Estimates, from a fitted model

# ML-estimated longitudinal wave velocity [km/s]; ML-estimated thermal conductivity [W/(m K)]; ML-estimated melting point [K]; ML-estimated compression modulus [GPa]; ML-estimated highest phonon frequency [cm⁻¹]
Na6AsBrO5: 4.74, 1.9, 1211, 43, 760
AgZrSe2: 3.85, 1.4, 1456, 66, 230
Gd2MnNi6O11: 6.3, 3.5, 1843, 180, 675
Dy4O: 3.77, 8, 1876, 67, 279
Sc2AlC: 7.6, 25, 1878, 100, 556